Machine-learned estimates follow: all values approximate what the named method would give, and none is a calculation or measurement. Some random noise has been added.

Evaluating the Eb (neutral pair from neutral constituents, energy released on pairing) for a chlorine interstitial defect adjacent to a cobalt interstitial defect in diamond cubic silicon with surrogate HSE06 gives about 0.8 eV.
For a vacancy with one Si on neighbouring lattice sites in Ge after capturing interstitial copper, we find the surrogate HSE06 sequential binding energy (energy with which the preformed neutral cluster holds one further neutral interstitial) to be 3.89 eV.
This section concerns the Ru (0001)/TaN (10-10) (tungsten carbide structure) stack with 8.3 atoms/nm² of sulfur between the layers (remark: not checked against measurements), whose work of separation (relaxed, with the impurity staying on whichever surface gives the lower energy) in surrogate r2SCAN is 0.1 J m-2.
Evaluating the cumulative binding energy for a cluster of one P and three Mg substituted next to a vacancy in α-Ge (remark: all defects neutral) with surrogate HSE06 gives about 3.8 eV.
This section concerns H on O's site next to W on In's site in bixbyite In2O3 (Ia-3), whose complex binding energy (neutral pair from neutral constituents, positive if bound) in surrogate HSE06 is about -1.28 eV.
In the case of Ag (001)/GeO2 (100) (rutile structure) with carbon at 9.2 atoms per nm² between film and substrate (remark: this method failed a lab check: a work of adhesion's change between two substrates), the work of separation (relaxed separated slabs minus the joined interface, per unit area, with the impurity on its preferred side) from surrogate r2SCAN+rVV10 is about 0.4 J m-2.
Surrogate HSE06 | the Pt_Ge–Sr_Ge pair in Ge | E_b (neutral defects, > 0 is attractive) | 1.44 eV
Q: What is the surrogate HSE06 association energy (positive = bound) for neutral defects for the vacancy-Ti pair (V_Ga–Ti_Ga) in CuAu-type GaInAs2 (an ordered alloy)? A: 1.4 eV.
For reference, the surrogate r2SCAN work of separation after relaxation for the Ru (0001)/C-ended W2C (110) (ζ-Fe2N type) boundary decorated with 10.0 atoms of nitrogen per square nanometre (remark: not checked against measurements) is about 2.25 J m-2.
